Properties predicted by machine learning for possibly hypothetical materials.

Q: What does ML-r2SCAN with HSE06 band edges give for the FeB$_4$/SiGe(110) contact (remark: this method failed a lab check)?
A: The electron injection barrier is 0.65 eV.

Q: What does ML-r2SCAN meta-GGA give for InCs$_2$AsTe (space group C2/m)?
A: The bulk elastic modulus is 14.0 GPa.

Task: estimate the ML-r2SCAN meta-GGA result for SnIn$_4$Ca$_3$ (space group Cmcm).
Answer: unscreened plasma frequency 2.31 eV

Task: estimate the ML-r2SCAN meta-GGA result for Y$_2$O$_2$Se (space group P6$_3$/mmc).
Answer: static k value 13.4

Task: estimate the ML model of a dielectric-dependent hybrid + SOC result for the junction between β-(Al$_x$Ga$_{1-x}$)$_2$O$_3$ (x = 0.375) and β-Al$_{1.25}$In$_{0.25}$Ga$_{0.5}$O$_3$ (substrate: β-Al$_{0.25}$Ga$_{1.75}$O$_3$(010)) (remark: this method failed a lab check).
Answer: valence band offset ΔE$_v$ (positive if lower in β-Al$_{1.25}$In$_{0.25}$Ga$_{0.5}$O$_3$) 0.16 eV

Task: estimate the ML model of a learned potential result for glassy Se$_{0.49}$As$_{0.4}$Sb$_{0.11}$.
Answer: density (d) 4.51 g/cm3

Task: estimate the ML-r2SCAN+rVV10 with HSE06 band edges result for a Hg vacancy in HgMgSi$_2$As$_4$ (space group I$\bar{4}$) (in the growth regime where the defect forms most readily) (remark: further charges may be stable).
Answer: defect formation enthalpy with the Fermi energy at midgap 1.26 eV

Q: What does ML-r2SCAN+rVV10 with HSE06 band edges give for a film of W(110) on Ta$_2$O$_5$(111)?
A: The electron injection barrier is 0.89 eV.

Q: What does ML-r2SCAN+U and HSE06 give for CaBi2VS6 (space group R3)?
A: The static k value is 40.3.

Task: estimate the ML-r2SCAN meta-GGA result for the CoZn/a-Al$_2$O$_3$ interface (remark: a learned potential made the glass).
Answer: work of separation with slabs frozen at the interface geometry 0.84 J m⁻²

Task: estimate the ML-r2SCAN meta-GGA result for BeSiAs2 (space group I-42d).
Answer: average linear thermal expansivity at T = 300 K 5.3 10⁻⁶/K

Q: What does ML-r2SCAN meta-GGA give for PdV$_3$Zr$_5$ (space group P4/m)?
A: The enthalpy of formation is -0.10 eV/atom.

Task: estimate the ML-r2SCAN with hybrid band edges result for a-Al$_{0.8}$Ho$_{0.2}$O$_{1.5}$ on an InGaAs$_2$ substrate (remark: a learned potential made the glass; this method failed a lab check; 4f levels left out).
Answer: conduction band offset (CBO, Al$_{0.8}$Ho$_{0.2}$O$_{1.5}$ minus InGaAs$_2$) 3.01 eV

Q: What does ML-r2SCAN meta-GGA give for PaP$_2$ (space group Pnma)?
A: The unscreened plasma frequency is 1.75 eV.

Q: What does ML-r2SCAN+rVV10 give for Te$_3$SeO$_8$(100) (space group P$\bar{1}$)?
A: The valence band maximum below the vacuum level is 6.37 eV.

Q: What does ML-r2SCAN meta-GGA give for NbNpKS$_6$ (space group Imma)?
A: The m$_e$* is 3.9 m_e.